Approximate values from a learned model (not simulated directly).

* Cr(110) on Mo-ended MoB2(0001) (rhombohedral MoB2 structure): ML-r2SCAN+rVV10 vertical distance across the interface 2.30 Å
* Ag(111) on SiC(11−20) (4H structure): ML-r2SCAN+rVV10 vertical distance across the interface 2.12 Å
* CuAu(101) on V-ended V3Si(001) (A15 structure): ML-r2SCAN+rVV10 vertical distance across the interface 1.76 Å
* Pb(111) on TaN-ended TaN(11−21) (ε-TaN structure): ML-r2SCAN+rVV10 vertical distance across the interface 2.38 Å